Surrogate-model predictions

ML-r2SCAN+rVV10 run on Mg(0001) deposited on RuSi(110) (remark: this method has passed no lab check, and failed one on pairs that react) finished: reversible work per unit area to separate the interface into two free surfaces = 2.3 J/m²
ML-r2SCAN+rVV10 run on AlN(101̄0) with an YPO₄(110) overlayer finished: work per unit area to separate the interface into two free surfaces = 1.2 J/m²
ML-r2SCAN+rVV10 run on BiOCl(001) with a ZrW₂(100) overlayer (remark: this method failed a lab check: work of separation) finished: work per unit area to separate the interface into two free surfaces = 1.2 J/m²
ML-r2SCAN+rVV10 run on ZnO(0001)B with a Ga₄GeO₈(001) overlayer finished: work per unit area to separate the interface into two free surfaces = 1.7 J/m²
ML-r2SCAN+rVV10 run on Fm-3m Co2FeAl(110) on P6/mmm BaAg5(0001) finished: work per unit area to separate the interface into two free surfaces = 2.5 J/m²
ML-r2SCAN+rVV10 run on Ag(110) with a TiH₂(101) overlayer finished: work per unit area to separate the interface into two free surfaces = 1.6 J/m²
ML-r2SCAN+rVV10 run on MgH₂(110) with a ZnSe₂(100) overlayer finished: work per unit area to separate the interface into two free surfaces = 0.5 J/m²
ML-r2SCAN+rVV10 run on AlInN₂(010) [wurtzite (10-10)] with a Tb(101̄1) overlayer (remark: this method failed a lab check: work of separation) finished: work per unit area to separate the interface into two free surfaces = 3.1 J/m²
ML-r2SCAN+rVV10 run on Ho(101̄1) with an Al(100) overlayer finished: work per unit area to separate the interface into two free surfaces = 2.6 J/m²
ML-r2SCAN+rVV10 run on Ti₃AlC(100) with a Co₂MnAl(100) overlayer finished: work per unit area to separate the interface into two free surfaces = 5.2 J/m²
ML-r2SCAN+rVV10 run on R-3c Ga2O3(01-12) on P2/c YTaO4(001) finished: work per unit area to separate the interface into two free surfaces = 2.2 J/m²
ML-r2SCAN+rVV10 run on Pt(100) with a TmIn₃(110) overlayer finished: work per unit area to separate the interface into two free surfaces = 4.1 J/m²
ML-r2SCAN+rVV10 run on Cu₂SnS₃(010) with a Co₂FeSi(110) overlayer (remark: this method failed a lab check: work of separation) finished: work per unit area to separate the interface into two free surfaces = 2.5 J/m²
ML-r2SCAN+rVV10 run on Cmcm YSi(111) on P-4m2 Si3Ge(112) [diamond structure (110)] (remark: this method failed a lab check: work of separation) finished: work per unit area to separate the interface into two free surfaces = 2.3 J/m²
ML-r2SCAN+rVV10 run on Cmcm CaPtO3(010) on R-3m TlBiS2(10-14) finished: work per unit area to separate the interface into two free surfaces = 1.5 J/m²
ML-r2SCAN+rVV10 run on GeSe(100) with a TbPO₄(100) overlayer finished: work per unit area to separate the interface into two free surfaces = 0.3 J/m²
ML-r2SCAN+rVV10 run on La₂BiO₂(101) with a MgCu₂(111) overlayer finished: work per unit area to separate the interface into two free surfaces = 1.5 J/m²
ML-r2SCAN+rVV10 run on TiRu(110) with a Fe(110) overlayer finished: work per unit area to separate the interface into two free surfaces = 4.6 J/m²
ML-r2SCAN+rVV10 run on BeS(110) with an ErAuSn(110) overlayer finished: work per unit area to separate the interface into two free surfaces = 1.1 J/m²
ML-r2SCAN+rVV10 run on Tl(0001) deposited on Ta-terminated Ta₂B(001) (remark: this method has passed no lab check, and failed one on pairs that react) finished: reversible work per unit area to separate the interface into two free surfaces = 2.1 J/m²
ML-r2SCAN+rVV10 run on Co₂Al₉(001) with a V₃B₄(110) overlayer finished: work per unit area to separate the interface into two free surfaces = 3.7 J/m²
ML-r2SCAN+rVV10 run on P-6m2 LiPd(10-11) on Fm-3m BaF2(111) (remark: this method failed a lab check: work of separation) finished: work per unit area to separate the interface into two free surfaces = 0.7 J/m²
ML-r2SCAN+rVV10 run on trigonal La₂O₃(011̄1) with a GaGeTe(0001) overlayer finished: work per unit area to separate the interface into two free surfaces = 0.4 J/m²
ML-r2SCAN+rVV10 run on RhSi(100) with a Hf₃Al₃C₅(0001) overlayer finished: work per unit area to separate the interface into two free surfaces = 3.1 J/m²
ML-r2SCAN+rVV10 run on W₂C(101) with a MnIr(110) overlayer finished: work per unit area to separate the interface into two free surfaces = 4.5 J/m²
ML-r2SCAN+rVV10 run on P21/m TiS3(10-1) on Cc Ga2Se3(010) finished: work per unit area to separate the interface into two free surfaces = 0.3 J/m²
ML-r2SCAN+rVV10 run on La₄O₄Se₃(100) with a V₃B₄(110) overlayer (remark: this method failed a lab check: work of separation) finished: work per unit area to separate the interface into two free surfaces = 1.6 J/m²
ML-r2SCAN+rVV10 run on InSbS₃(001) with an Ir(110) overlayer (remark: this method failed a lab check: work of separation) finished: work per unit area to separate the interface into two free surfaces = 2.3 J/m²
ML-r2SCAN+rVV10 run on Ni₃Sn₄(201̄) with a CuAu₃(110) overlayer finished: work per unit area to separate the interface into two free surfaces = 2.2 J/m²
ML-r2SCAN+rVV10 run on Pt(111) with a PrMg₂(111) overlayer finished: work per unit area to separate the interface into two free surfaces = 4.3 J/m²
ML-r2SCAN+rVV10 run on Sb₂Se₃(101) with a LaSF(101) overlayer finished: work per unit area to separate the interface into two free surfaces = 0.9 J/m²
ML-r2SCAN+rVV10 run on PdCoO₂(011̄5) with a Nb₃B₄(101) overlayer finished: work per unit area to separate the interface into two free surfaces = 4.4 J/m²